Machine-learning estimates, not calculations

We ran estimated HSE06 on a complex of the Sn-on-Si substitution and a single Re atom replacing Si at nearest-neighbour separation in beta-Si3N4 (P63/m) and found that its energy lowering upon pairing, Re_Si(0) + Sn_Si(-2) → Re_Si–Sn_Si(-2) is 0.65 eV.
We ran ML-predicted HSE06 on one Ca atom in place of a host Ti atom and a single Li interstitial side by side in rutile TiO2 and found that its neutral binding energy is 2.88 eV.
When Ga substituting for Zr as a nearest neighbour of one Fe atom in an interstitial position in monoclinic ZrO2 is calculated with ML-HSE06 (remark: shallow levels aren't counted), the ε(-1/-2) referenced to the valence band edge is 5.06 eV.
When a nearest-neighbor pair of an extra, interstitial Fe atom and Ni on the Ge site in rutile GeO2 is calculated with estimated HSE06, the binding energy associated with Ni_Ge(0) + Fe_i(+2) → Ni_Ge–Fe_i(+2) is 1.6 eV.
We ran surrogate HSE06 on a Mn_Ga substitution paired with Zn at a Ga site in zinc-blende GaP (remark: shallow levels aren't counted) and found that its 0/-1 level relative to the VBM is 0.1 eV.
We ran ML-estimated HSE06 on a nearest-neighbor pair of Hf in place of one Al atom and As in place of one O atom in rhombohedral LaAlO3 (R-3c) and found that its complex binding energy, As_O(0) + Hf_Al(+1) → As_O–Hf_Al(+1) is 0.15 eV.
We ran ML-estimated DFT (r2SCAN) on vanadium migration by the interstitial mechanism in SnO (P4/nmm) (tetragonal, charge +4) and found that its migration barrier is 1.11 eV.
We ran estimated HSE06 on a Lu_Ga substitution paired with zinc substituting for gallium in wurtzite GaN and found that its binding energy for Lu_Ga(0) + Zn_Ga(-1) → Lu_Ga–Zn_Ga(-1) is 0.05 eV.